ML estimates (not first-principles results)

At the ML-r2SCAN level, ScRuSn2 (Cmcm) shows an imaginary permittivity ε″ at 633 nm of 19.6.